Estimates, from a fitted model

ML-estimated volume per atom [Å³]
Na4Ru2Br10O: 27.6
NaAuCCl2O3: 18.78
PrBa2Fe3O7: 13.83
CsTiN6O2: 15.74
KEuP4S12: 24.6
Sm3Ge2ClO8: 14.74
BaB4As2O12: 11.89
TmZnFeO5: 11.34
Y2Ni2In: 20.3
ZnSb2I12: 43.3
LiVO2(MoO3): 12.68
C7H16F3SiO3S: 9.52
K3RbS2: 34.2
Cs5CuSe27Ti6: 28.8
CsRu2: 27.0
Br6H8MnN2: 16.80
CsEr2Li3Te5: 30.9
Ca2TiH2O5: 11.72
AsIO2F8: 14.97
Na3S7: 23.3
Co3N (tricobalt nitride): 9.86
H4PC3N2F6: 11.08
GePd3: 14.40
Ba2Zn3S5: 23.0
Sr5Li2Mo3O15: 12.53
Ir0.201Pt0.469Se2: 21.1
Mn9Al2Ge8H8O32: 10.94
Mg2CdSb2: 26.4
Mo4H8N2S13 [P-1, No. 2]: 17.87
Tc0.4Re6.6Hf3: 16.70
C9CoH6O3: 11.43
Mg4Pd7Bi6: 20.4